Predictions of a model fitted to DFT:

Ti3Pt on Cd2SeTe(110) | ML-r2SCAN with HSE06 band edges (remark: this method failed a lab check) | electron barrier -0.34 eV
YCu5/Ge (100) interface | ML-r2SCAN with HSE06 band edges (remark: this method failed a lab check) | electron barrier 0.31 eV
ZrCr2/InP (110) interface | ML-r2SCAN with HSE06 band edges (remark: this method failed a lab check) | electron barrier 0.30 eV
HfGe2 on GaN(10-10) | ML-r2SCAN with HSE06 band edges (remark: this method failed a lab check) | electron barrier 0.59 eV
PdGa/SiGe (100) interface | ML-r2SCAN with HSE06 band edges (remark: this method failed a lab check) | electron barrier 0.78 eV
LaGe on Ge(111) | ML-r2SCAN with HSE06 band edges (remark: this method failed a lab check) | electron barrier 0.50 eV
MnSb on diamond(001) | ML-r2SCAN with HSE06 band edges (remark: this method failed a lab check) | electron barrier 4.23 eV
LaPd5/β-Ga2O3 (100) interface | ML-r2SCAN with HSE06 band edges (remark: this method failed a lab check) | electron barrier 0.35 eV